formula; symmetry; functional; high-frequency relative permittivity
AcRhH6; R-3m; ML-hybrid DFT (HSE06); 5.61
Cr2Sn2P3SO16; P21/m; ML-hybrid DFT (HSE06); 3.05